Q: What does ML-r²SCAN+rVV10 with HSE06 band edges give for S on As's site in Na2BeGeAs2 (P3m1) (remark: further charges may be stable)?
A: The charge-state transition level (0/−) referenced to the VBM is 0.93 eV.

Q: What does ML-hybrid DFT (HSE06) give for S on Ga's site in Ga2TeS2 (I41md) (remark: further charges may be stable)?
A: The charge-state transition level (0/−) referenced to the VBM is 1.08 eV.